crystal, symmetry, functional, result
CaCrO4 (100) [I41/amd] on a TaBO4 (100) [I41/amd] substrate, -, ML-r2SCAN+rVV10 with HSE06 band edges, hole barrier from the film into the substrate -0.67 eV
In2Li3Rh3, #115, ML-r2SCAN+rVV10, predicted VBM–CBM gap 0.00 eV